At the ML-RPBE level, the (0001) surface of rhombohedral Mn$_{4}$LaSe$_{8}$ in R$\bar{3}$m, #166 shows a RPBE ΔE$_{ads}$(*C) of 4.09 eV.